## SrCuF4 (Cmc21)
ML-r2SCAN+U shifted to the HSE06 gap results
refractive index at 589 nm: 1.53